Estimates, from a fitted model

# ML-estimated refractive index; ML-estimated melting point [K]; ML-estimated energy of formation [eV/atom]; ML-estimated fundamental gap [eV]; ML-estimated heat conductivity [W/(m K)]
Na3MnCdPO7 (P21/m), 1.80 1251 -2.1 2.4 1.52
Al2Ge3Fe3O12, 1.92 1689 -2.2 2.9 4.10
K3MnPCO7, 1.56 1129 -2.3 4.9 1.31
Rb2CuSn4O10, 1.90 1585 -1.8 2.5 2.99
K2GeO3, 1.60 1267 -2.1 4.8 2.52
CsCuBCl6, 1.65 549 -1.3 2.8 0.91
Zn0.71Fe0.29Al2S4, 2.30 1536 -1.2 2.6 2.54
Sr3In2P4 (C2/c), 3.05 1473 -1.0 1.4 2.12
NaFeGeH2O5, 1.77 977 -1.7 2.8 3.32
LiCuTaO4, 2.14 1504 -2.3 2.5 3.22
BaSrCl4O10, 1.61 659 -1.0 5.7 1.22
Sb2Se5, 3.95 684 -0.17 1.3 0.96
Ga2Ru0.85Rh0.15, 4.18 1407 -0.43 0.49 3.72
SiH8N2Cl6, 1.60 362 -0.9 6.4 1.04
LiAlH2TiO5, 1.83 1133 -2.5 4.2 2.63
MgSnAs2, 3.25 1051 -0.37 1.1 5.6